Crystal  Space group  Method  Remark  Result
a-Al₂₅.₁Si₉Ca₅.₁O₆₀.₈  -  ML-r2SCAN+rVV10  a learned potential made the glass  material density 2.87 g/cm³
amorphous arsenic-antimony (24 at.% As and 76 at.% Sb)  -  ML-HSE  a learned potential made the glass  predicted gap without tail states 1.26 eV
amorphous Sb18Si12Te60S10  -  ML-r2SCAN+D3  a learned potential made the glass  predicted gap without tail states 1.17 eV
YbRh  Pm3̄m, no. 221  ML-r²SCAN  -  electrical resistivity at 300 K 7.3 uOhm cm